ML estimates for known or invented materials (not calculations)

- Sb(0001) on C-ended Ti3AlC(001) (antiperovskite structure): ML-r²SCAN+rVV10 (remark: this method failed a lab check) work of separation 1.2 J/m²
- Pd(111) on B-ended ZrB2(0001) (aluminium diboride structure): ML-r²SCAN+rVV10 (remark: this method failed a lab check) work of separation 4.7 J/m²
- ZrN (001)/Rh (001) interface: ML-r²SCAN+rVV10 (remark: this method failed a lab check) work of separation 4.0 J/m²
- LaInO3 (010)/Au (001) interface: ML-r²SCAN+rVV10 (remark: this method failed a lab check) work of separation 1.6 J/m²